# A fitted model's guesses for known or invented materials (not calculations)

β-Al1.5In0.5O3/β-Al0.25In0.5Ga1.25O3 on β-In0.25Ga1.75O3(010) was studied in an ML model of a dielectric-dependent hybrid + spin-orbit coupling (remark: this method failed a lab check), where its conduction-band edge of the second layer above that of the first layer equals -1.06 eV.

Within ML-r2SCAN+rVV10 on a learned potential's paths, diffusion of interstitial S in Mo₃Te₃S (space group R3̄, No. 148) (path: the easiest) is found to have a migration barrier Em of 0.87 eV.